These calculated values have been blurred a little, so none is exact.

What does approximate r²SCAN+rVV10 with HSE06 band edges give for the CBM of Ba3SiO5 relative to InGaSb2 of I4/mcm Ba3SiO5(110) on P-4m2 InGaSb2(100) [zincblende (110)]? about 2.57 eV.
Result for P for Si in plane 1 (site 1, with 4 Si as neighbours) at a contact of amorphous Zr0.50Si0.50 on Si, sample 3, approximate r²SCAN (VASP, relaxed) level, change in electron Schottky barrier height: about -0.08 eV.
Approximate r²SCAN+rVV10 with HSE06 band edges VBM of SiC relative to PbTi3O7 for F-43m SiC(110) on P21/m PbTi3O7(100): 0.71 eV.
Property: ΔE_seg (bulk Ge → interface); system: Tl substituting for Ge at the interface between GaAs and the Ge(001) substrate (1.55×10¹⁴ cm⁻²); approximate r2SCAN value: about -0.62 eV.
Note on the Al–vacancy complex (Al_Zn–V_Zn) in zinc(II) selenide (ZnSe): acceptor ionization energy (0/-) with approximate r2SCAN is 0.0 eV.
Using approximate PBE0, we find that the ε(+/0) − E_v for the C–S complex (C_O–S_O) in m-hafnia (remark: a level of C_O–S_O may be missing) is about 3.25 eV.
Next is Ca solute in hcp Co at 450 K, where approximate r2SCAN puts the strongest segregation energy at -1.51 eV.
Note on a Σ19(331) boundary in copper with sulfur replacing the host atom at the spacious site in a cell enlarged 2-fold: segregation energy normalized by the number of defects with approximate r²SCAN (VASP, on a learned potential's structure, cutoff ev: 450, grain ang: 13, mesh ang: 32, relaxed ang: 9) is about -0.61 eV.
For the Schottky barrier height for holes for ZrCo on 4H-SiC(000-1) (remark: this method failed its lab check), the approximate r²SCAN with HSE06 band edges value is 2.23 eV.
Entry for Ia-3 Lu2O3(100) on Pmc21 ScAlN2(010) [wurtzite (10-10)]: approximate r²SCAN+rVV10 with HSE06 band edges CBM of Lu2O3 relative to ScAlN2 = 0.88 eV.
[approximate r2SCAN] The migration energy along [0 0 1] for Mn_i diffusion in rutile germania (+1 charge state, unpaired electrons: 4) (remark: At the lowest form or the saddle a carrier is only weakly bound, and spreads over much of the supercell) is 1.24 eV.
The approximate r2SCAN prediction for the energy change on moving the impurity from the main interface site to the As site in the bulk of In0.5Al0.5As of tellurium substituted for arsenic or phosphorus at the interface between In0.5Al0.5As and the InP(001) substrate (1.43×10¹⁴ cm⁻²) is about 0.2 eV.
The VBM of GaN relative to B that approximate r²SCAN+rVV10 with HSE06 band edges assigns to the GaN(10-10) [P63mc]/B(01-12) [R-3m] interface is -1.81 eV.
The pair binding energy (energy cost of separating the pair) for neutral defects that approximate HSE06 assigns to the In–O complex (In_Si–O_i) in silicon (Si) is 0.4 eV.
Next is the C–Nb complex (C_O–Nb_Zr) in monoclinic zirconium dioxide (P21/c, no. 14), where approximate HSE06 puts the pair binding energy (energy cost of separating the pair) for neutral defects at 2.1 eV.
System: Ge on (110) Si with Se substitution for either Ge or Si at the interface (1.59×10¹⁴ cm⁻²); functional: approximate r2SCAN; E(impurity in Ge) − E(impurity in Si): -0.20 eV.
In the approximate r²SCAN with HSE06 band edges description of IrGe on ZnS(110) (remark: this method failed a lab check: a barrier's change between two contacts on one III–V crystal; this method failed a lab check: a barrier's change between two nitrides or other such compounds on Si or Ge), the Schottky barrier height for holes is about 1.2 eV.
The table lists the approximate r²SCAN+rVV10 with HSE06 band edges VBM of HfS2 relative to ZrSe2 for the ZrSe2/HfS2 vdW heterojunction (remark: this method failed a lab check: barrier for holes) as -0.85 eV.
